Surrogate-model predictions for real and hypothetical materials (not calculations):

With ML-r2SCAN, we obtain for the interface between V₂Ga₅ and BAs(001) an interfacial energy σ of 1.17 J m-2.